Surrogate-model predictions for possibly hypothetical materials (not calculations).

Compound & Space group & Theory & Optical absorption coefficient for vertical transitions at a wavelength of 589 nm [per μm] \\
\hline
MnP₄H₂₃C₂₇S₃N₃ & P1̄, triclinic & ML-r2SCAN+rVV10 shifted to the HSE06 gap & 0.0 \\
Fr₂PdF₃Cl & Amm2, orthorhombic & ML-r2SCAN+rVV10 shifted to the HSE06 gap & 0.0 \\
C16H9BrF3N3O2 & Pc & ML-r2SCAN+rVV10 shifted to the HSE06 gap & 0.0 \\
C₁₂H₁₀Br₂N₂ & P1̄, triclinic & ML-r2SCAN+rVV10 shifted to the HSE06 gap & 0.0 \\
Y6TcAg4F26 & P-3m1 & ML-r2SCAN shifted to the HSE06 gap & 0.0 \\
sodium trifluorostannate (NaSnF₃) & Cmcm, orthorhombic & ML-r2SCAN+U shifted to the HSE06 gap & 0.0 \\
La3ONTe2 & Pbcn & ML-r2SCAN shifted to the HSE06 gap & 0.1 \\
Cs₂Hg₃Sn₂Se₈ & P1̄, triclinic & ML-r2SCAN+rVV10 shifted to the HSE06 gap & 0.2 \\
Cs₃Sn₅H₃F₁₀ & Cmcm, orthorhombic & ML-r2SCAN+rVV10 shifted to the HSE06 gap & 0.0 \\
K2Cs2PbF6 & C2/m & ML-r2SCAN shifted to the HSE06 gap + SOC & 0.0 \\
tin(II) hydroxide chloride (Sn(OH)Cl) & P1̄, triclinic & ML-r2SCAN+rVV10 shifted to the HSE06 gap & 0.0 \\
CsRbAgP & P21/m & ML-r2SCAN+rVV10 shifted to the HSE06 gap & 2.0 \\
Cs2IrCl2F4 & I4/mmm & ML-r2SCAN+rVV10 shifted to the HSE06 gap & 0.0 \\
Zn8HfTi7F48 & R-3 & ML-r2SCAN shifted to the HSE06 gap & 0.0 \\
YPaN₂Se & I4mm, tetragonal & ML-r2SCAN shifted to the HSE06 gap & 0.0 \\
Ce₃Gd₂Cl₅O₅ & P6̄m2, hexagonal & ML-r2SCAN shifted to the HSE06 gap & 0.0 \\
titanyl nitrate (TiO(NO₃)₂) & P4̄2₁c, tetragonal & ML-r2SCAN shifted to the HSE06 gap & 0.0 \\
Na₃ScP₂ & Ibam, orthorhombic & ML-r2SCAN+rVV10 shifted to the HSE06 gap & 0.0 \\
KNp2SbS8 & P1 & ML-r2SCAN+rVV10 shifted to the HSE06 gap & 6.4 \\
TlCd2SbO6 & R3 & ML-r2SCAN shifted to the HSE06 gap & 0.6 \\
Sn₆H₇IO₃ & P2₁, monoclinic & ML-r2SCAN+rVV10 shifted to the HSE06 gap & 0.0 \\
zinc silicofluoride (ZnSiF₆) & R3̄, rhombohedral & ML-r2SCAN shifted to the HSE06 gap & 0.0 \\
Na₃Ba₂TaN₄ & C2/c, monoclinic & ML-r2SCAN shifted to the HSE06 gap & 0.0 \\
Ca₅GaTi₃TaSi₅O₂₅ & P1̄, triclinic & ML-r2SCAN shifted to the HSE06 gap & 0.0 \\